Estimates for ideal, clean interfaces

R-3m Y2C(0001) on R-3m PtCoO2(01-12) | surrogate r2SCAN+rVV10 | work of separation 3.99 J/m²
NbGe$_2$ (10$\bar{1}$0) covered by Ni$_3$S$_2$ (10$\bar{1}$1) | surrogate r2SCAN+rVV10 | work of separation 2.04 J/m²
NaYS$_2$ (10$\bar{1}$4) covered by ZrS$_3$ (001) | surrogate r2SCAN+rVV10 | work of separation 0.34 J/m²
La$_2$O$_2$Se (0001) covered by YH$_2$ (111) | surrogate r2SCAN+rVV10 (remark: this method failed a lab check: work of separation) | work of separation 0.81 J/m²
Pnma IrSi(101) on Fm-3m Ir(110) | surrogate r2SCAN+rVV10 | work of separation 4.47 J/m²
cubic CdSe (110) covered by Ni$_3$Se$_2$ (10$\bar{1}$1) | surrogate r2SCAN+rVV10 (remark: this method failed a lab check: work of separation) | work of separation 0.66 J/m²
MgB$_9$N (0001) covered by NbPd$_3$ (112) | surrogate r2SCAN+rVV10 (remark: this method failed a lab check: work of separation) | work of separation 3.89 J/m²
Pm-3m CuAu3(110) on Pm-3n Mo3Ga(110) | surrogate r2SCAN+rVV10 | work of separation 4.04 J/m²
Pm-3m ZrIr3(100) on Cmcm ZrSi2(010) | surrogate r2SCAN+rVV10 | work of separation 5.83 J/m²
BeO (0001)A covered by Ta$_2$AlC (0001) | surrogate r2SCAN+rVV10 (remark: this method failed a lab check: work of separation) | work of separation 3.12 J/m²
Co$_2$MnSi (111) covered by Tm (0001) | surrogate r2SCAN+rVV10 | work of separation 4.3 J/m²
Tl (0001)/NiGe (111) | surrogate r2SCAN+rVV10 (remark: this method has passed no lab check, and failed one on pairs that react) | work of separation 1.19 J/m²